# Predictions of a model fitted to DFT for possibly hypothetical materials

Sc8NBi3S4 [R-3m, No. 166]; ML-r²SCAN; interband ε2 (2 eV): 12.0